A fitted model's guesses for known or invented materials:

We ran ML-r2SCAN meta-GGA on the (1-20) surface of triclinic La7ScCr4Si4Se8 (P-1) and found that its WF is 3.37 eV.
We ran ML-HSE06 + spin-orbit coupling on the junction between In0.0625Al0.625Ga0.3125Sb and Al0.75In0.25Sb on a (001) InP substrate (remark: this method failed a lab check) and found that its conduction band offset ΔE_c (positive if lower in the first layer) is -0.10 eV.
When Te0.42Bi0.39Zr0.15Al0.04Ox glass is calculated with ML-r2SCAN meta-GGA (remark: a learned potential made the glass), the static relative permittivity is 22.2.
We ran ML-r2SCAN+rVV10 on two-layer Fe2BiTe2 (remark: this method failed a lab check) and found that its interfacial work of separation is 0.371 J/m2.
We ran ML-r2SCAN meta-GGA on a dilute Y solute in fcc copper and found that its solution energy E_sol (elemental solute reference) is 1.07 eV.
We ran ML-HSE06 hybrid DFT on an yttrium-on-barium substitution in orthorhombic BaSc2S4 (Pnma) (remark: further charges may be stable) and found that its (+/0) level relative to the valence band maximum is 2.29 eV.
We ran ML-HSE06 hybrid DFT on a promethium-on-palladium substitution in orthorhombic Nb2Pd3Se8 (Pbam) (remark: further charges may be stable; 4f levels left out) and found that its (+/0) level relative to the valence band maximum is 0.82 eV.
When tetragonal Ti3NbFe9Ge10 (P4) is calculated with ML-r2SCAN meta-GGA, the predicted band-gap energy is 0.00 eV.